CaF2 (Pnma), Se_{F} defect
functional: ML-r2SCAN with HSE06 band edges
remark: further charges may be stable
transition level above valence band (0/-1): 4.90 eV

MnS2 (P6_3/mmc), Vac_{Mn} defect
functional: ML-r2SCAN+rVV10 with HSE06 band edges
remark: further charges may be stable
transition level above valence band (0/-1): 0.57 eV

NbKTe2 (Cm), Vac_{K} defect
functional: ML-DFT-HSE06
remark: further charges may be stable
transition level above valence band (0/-1): 0.07 eV

InAlTe2 (I4/mcm), Mg on In's site
functional: ML-r2SCAN+rVV10 with HSE06 band edges
remark: further charges may be stable
transition level above valence band (0/-1): 0.24 eV

RbSb (P21/c), C on Sb's site
functional: ML-r2SCAN+rVV10 with HSE06 band edges
remark: further charges may be stable
transition level above valence band (0/-1): 1.02 eV

Hg3Mg4Te4Se3 (P4_2/m), Vac_{Mg} defect
functional: ML-DD-RSH-CAM
remark: further charges may be stable
transition level above valence band (0/-1): 0.95 eV

Sc2TeSe2 (Immm), N_{Te} defect
functional: ML-DFT-HSE06
remark: further charges may be stable
transition level above valence band (0/-1): 0.00 eV

Cs2Te3 (Cmc2_1), H_{i} defect
functional: ML-DFT-HSE06
remark: further charges may be stable
transition level above valence band (0/-1): 1.00 eV

C6H3Cl2OTl (P2_1/c), F_{O} defect
functional: ML-DD-RSH-CAM
remark: further charges may be stable
transition level above valence band (0/-1): 3.33 eV

Ge3N4 (Fd-3m), Al_{Ge} defect
functional: ML-r2SCAN with HSE06 band edges
remark: further charges may be stable
transition level above valence band (0/-1): 0.36 eV

ZrLu2O5 (Cmcm), Zr_{i} defect
functional: ML-r2SCAN with HSE06 band edges
remark: further charges may be stable
transition level above valence band (0/-1): 5.26 eV

MoTe2 (P63/mmc), Ni on Mo's site
functional: ML-DFT-HSE06
remark: further charges may be stable
transition level above valence band (0/-1): 0.66 eV

Sr7HfB6O18 (R-3), Cl_{O} defect
functional: ML-r2SCAN with HSE06 band edges
remark: further charges may be stable
transition level above valence band (0/-1): 4.82 eV

Ca4SeS3 (P4/mmm), Vac_{S} defect
functional: ML-DD-RSH-CAM
remark: further charges may be stable
transition level above valence band (0/-1): 3.99 eV

Bi2Sr2O2Se3 (C2/m), Si_{Bi} defect
functional: ML-r2SCAN with HSE06 band edges
remark: further charges may be stable
transition level above valence band (0/-1): 1.09 eV

Sn3Mn8TiO16 (P2_1), Ir_{Ti} defect
functional: ML-r2SCAN with HSE06 band edges
remark: further charges may be stable
transition level above valence band (0/-1): 1.59 eV

Mg3Si3As3P5 (P2_1), Rh_{Mg} defect
functional: ML-DFT-HSE06
remark: further charges may be stable
transition level above valence band (0/-1): 1.22 eV

Sr3B2S6 (C2/c), Li_{Sr} defect
functional: ML-r2SCAN with HSE06 band edges
remark: further charges may be stable
transition level above valence band (0/-1): 0.80 eV

Zn3Mg3Ge8As2P14 (C222_1), Vac_{P} defect
functional: ML-DFT-HSE06
remark: further charges may be stable
transition level above valence band (0/-1): 0.68 eV

SnB4O7 (Pmn2_1), N_{O} defect
functional: ML-r2SCAN with HSE06 band edges
remark: further charges may be stable
transition level above valence band (0/-1): 1.08 eV

SnCdNa2Te4 (I-42m), Na_{Cd} defect
functional: ML-DFT-HSE06
remark: further charges may be stable
transition level above valence band (0/-1): 0.10 eV

Si3P4 (I-42m), O on P's site
functional: ML-r2SCAN with HSE06 band edges
remark: further charges may be stable
transition level above valence band (0/-1): 0.92 eV

Ba2SiO4 (Pnma), N_{O} defect
functional: ML-DFT-HSE06
remark: further charges may be stable
transition level above valence band (0/-1): 2.72 eV

TbKP3S8 (C2), Vac_{S} defect
functional: ML-DD-RSH-CAM
remark: further charges may be stable; 4f levels left out
transition level above valence band (0/-1): 3.38 eV

In2NaKTe4 (P4/mcc), Vac_{Na} defect
functional: ML-DFT-HSE06
remark: further charges may be stable
transition level above valence band (0/-1): 0.11 eV

Zn3SeS2 (Cc), N_{Se} defect
functional: ML-r2SCAN with HSE06 band edges
remark: further charges may be stable
transition level above valence band (0/-1): 0.14 eV

SrBa2As4 (Fdd2), Mo_{As} defect
functional: ML-r2SCAN+rVV10 with HSE06 band edges
remark: further charges may be stable
transition level above valence band (0/-1): 1.04 eV

columbite-type Nb2MgO6, Mo_{Nb} defect
functional: ML-r2SCAN with HSE06 band edges
remark: further charges may be stable
transition level above valence band (0/-1): 4.19 eV

AlZn3PS3 (R3m), As_{P} defect
functional: ML-DD-RSH-CAM
remark: further charges may be stable
transition level above valence band (0/-1): 3.12 eV

KLiC2 (Pmmn), Th on Li's site
functional: ML-r2SCAN with HSE06 band edges
remark: further charges may be stable
transition level above valence band (0/-1): 4.30 eV

gamma-Be2BO3F, B_{O} defect
functional: ML-DFT-HSE06
remark: further charges may be stable
transition level above valence band (0/-1): 4.90 eV

YRbS2 (R-3m), Mg_{Y} defect
functional: ML-DFT-HSE06
remark: further charges may be stable
transition level above valence band (0/-1): 0.54 eV